A fitted model's guesses

[ML-DFT-r2SCAN] orthorhombic CoScSb(101) (Pnma): vacuum work function = 3.5 eV